These calculated values have been blurred a little, so none is exact

Task: estimate the approximate r2SCAN result for S-site O with an adjacent S vacancy [0] in ZnS (space group F-43m) (zinc-blende).
Answer: migration enthalpy (in all three dimensions) 2.2 eV

Task: estimate the approximate r2SCAN result for migration of interstitial S in MgO (space group Fm-3m) (rock-salt, charge 0).
Answer: kinetic barrier to long-range diffusion (in all three dimensions) 1.26 eV

Q: What does approximate r2SCAN give for substitutional F on the O sublattice diffusing with a O vacancy in charge state +1 in In2O3 (space group Ia-3) (bixbyite) (remark: r2SCAN's barrier changed by -0.48 eV from the smaller supercell to the larger, so it may not be converged in the cell's size; The final single points moved r2SCAN's barrier by +0.17 eV, so it depends on the k-points, or on which electronic state a run finds; At the lowest form or the saddle a carrier is only weakly bound, and spreads over much of the supercell)?
A: The activation energy for migration (in all three dimensions) is 1.8 eV.

Task: estimate the approximate r2SCAN result for the Au_Ni-V_Ni pair in NiSi (space group Pnma) (orthorhombic).
Answer: hopping barrier for long-range diffusion (along [0 1 0]) 2.84 eV

Task: estimate the approximate r2SCAN result for the interstitial Au atom carrying total charge +1 in orthorhombic Si2N2O.
Answer: migration barrier (along [0 0 1]) 0.26 eV

Task: estimate the approximate r2SCAN result for Al atom at an interstitial site [+1] in polar orthorhombic HfO2.
Answer: migration barrier (along [0 0 1]) 2.04 eV

Task: estimate the approximate r2SCAN result for interstitial Cl atoms with charge -1 in monoclinic ZrO2 (remark: The r2SCAN search in 240 sites also met a path whose top is at only about 1.1 eV).
Answer: activation energy for migration (within the (1 0 0) plane) 1.82 eV

Task: estimate the approximate HSE06 result for interstitial Au carrying total charge -1 in SiGe (space group F-43m) (ordered zinc-blende).
Answer: activation energy for migration (in all three dimensions) 1.02 eV

Q: What does approximate r2SCAN give for migration of interstitial Ni in GeO2 (space group P3121) (α-quartz, charge +1, unpaired electrons: 1)?
A: The migration energy (along [0 0 1]) is 0.13 eV.

Task: estimate the approximate r²SCAN result for vanadium migration by the interstitial mechanism in SnO (space group P4/nmm) (tetragonal, charge +2, unpaired electrons: 3).
Answer: barrier to migration along the (0 0 1) plane 1.57 eV

Q: What does approximate r2SCAN give for the +3 state of interstitial N atoms in TiO2 (rutile)?
A: The migration barrier (in all three dimensions) is 0.48 eV.

Q: What does approximate r2SCAN give for vacancy-assisted Cl on Se sites (with V_Se) carrying total charge +3 in ZnSe (zinc-blende) (remark: The guest and the vacancy have formal charges of one sign, so they may repel, and be kept together only by the definition)?
A: The rate-limiting migration barrier (in all three dimensions) is 1.36 eV.

Q: What does approximate r2SCAN give for mobile interstitial Na in charge state +1 in SnO2 (space group P42/mnm) (rutile)?
A: The kinetic barrier to long-range diffusion (along [0 0 1]) is 0.68 eV.

Q: What does approximate r2SCAN give for Be_int [+2] in β-Ga2O3?
A: The migration barrier (along [0 1 0]) is 0.52 eV.

Q: What does approximate r2SCAN give for He in interstitial configuration [0] in In0.5Ga0.5As, with In and Ga in alternate (001) planes (the real alloy is mostly random)?
A: The long-range migration barrier (within the (0 0 1) plane) is 0.47 eV.

Task: estimate the approximate HSE06 result for the interstitial Ga atom in charge state +3 in BeO (wurtzite).
Answer: migration energy (within the (0 0 1) plane) 2.25 eV

Task: estimate the approximate HSE06 result for the interstitial B atom with charge +3 in La2O3 (hexagonal) (remark: The lowest form's or the saddle's largest moves, in the smaller cell and then in HSE06, add up to over 0.8 Å, so HSE06's value is less sure).
Answer: energy barrier for diffusion (excluding formation) (within the (0 0 1) plane) 1.15 eV

Q: What does approximate r2SCAN give for mobile interstitial Pt in the 0 charge state in zircon, ZrSiO4?
A: The activation energy for migration (along [0 0 1]) is 0.69 eV.

Task: estimate the approximate r2SCAN result for the Bi_C–V_C complex with charge -1 in diamond (remark: r2SCAN's barrier changed by -0.99 eV from the smaller supercell to the larger, so it may not be converged in the cell's size).
Answer: long-range migration barrier (in all three dimensions) 10.15 eV

Task: estimate the approximate HSE06 result for Sb on interstitial sites in charge state +1 in silicon (remark: In r2SCAN a form with the displaced host atom further from the guest, or the host further rearranged, lies up to 0.3 eV below the lowest compact form).
Answer: diffusion barrier (in all three dimensions) 1.16 eV

Q: What does approximate r2SCAN give for vacancy-mediated Ta diffusion in TiC (space group Fm-3m) (rock-salt, on Ti's site, paired with a vacancy of Ti) (remark: The search reached its limit of time before it had tried every likely hop, so a lower path is likelier than usual; The C atoms round a vacancy of Ti can bond to each other in many ways, of which a search meets only some)?
A: The hopping barrier for long-range diffusion (in all three dimensions) is 6.7 eV.

Q: What does approximate HSE06 give for diffusing H interstitials carrying total charge +1 in LiTaO3 (rhombohedral)?
A: The migration energy (along [1 -1 -1]) is 0.83 eV.

Q: What does approximate r²SCAN give for niobium-vacancy-assisted migration of niobium-site vanadium in Nb (space group Im-3m, no. 229) (bcc)?
A: The migration barrier (in all three dimensions) is 0.9 eV.

Q: What does approximate r2SCAN give for migration of interstitial K in LaAlO3 (space group R-3c) (rhombohedral, charge +1)?
A: The long-range migration barrier (in all three dimensions) is 1.23 eV.

Task: estimate the approximate r2SCAN result for interstitial C diffusion in NiSi2 (space group Fm-3m) (fluorite-type).
Answer: activation energy for migration (in all three dimensions) 0.2 eV

Q: What does approximate HSE06 give for the +1 state of Co atom at an interstitial site in zinc-blende AlAs (unpaired electrons: 2)?
A: The migration enthalpy (in all three dimensions) is 0.34 eV.

Task: estimate the approximate HSE06 result for migration of interstitial Zn in Y2O3 (space group Ia-3) (bixbyite, charge +2).
Answer: migration barrier (in all three dimensions) 0.78 eV

Task: estimate the approximate r2SCAN result for Mn_int in the +2 charge state in BN (space group P63/mmc) (hexagonal, unpaired electrons: 5).
Answer: rate-limiting migration barrier (within the (0 0 1) plane) 0.32 eV

Task: estimate the approximate r2SCAN result for Au_int in charge state -1 in Sc2O3 (space group Ia-3) (bixbyite) (remark: In r2SCAN a form with the displaced host atom further from the guest, or the host further rearranged, lies up to 0.8 eV below the lowest compact form).
Answer: migration barrier (in all three dimensions) 1.5 eV

Task: estimate the approximate r2SCAN result for mobile interstitial Ni with charge 0 in MoS2 (space group P63/mmc) (bulk 2H).
Answer: migration enthalpy (within the (0 0 1) plane) 1.16 eV

Q: What does approximate r2SCAN give for the -2 state of Ti_Y + V_Y complex in YOF (space group R-3m) (rhombohedral) (remark: In r2SCAN the search met a form with two or more host atoms on other elements' sites, 2.3 eV under the path's top; The lowest form's or the saddle's largest moves, in the smaller cell and then in HSE06, add up to over 0.8 Å, so HSE06's value is less sure)?
A: The energy barrier for diffusion (excluding formation) (within the (0 0 1) plane) is 3.24 eV.

Task: estimate the approximate r2SCAN result for Pt_W–V_W pair in W (bcc).
Answer: diffusion barrier (in all three dimensions) 1.18 eV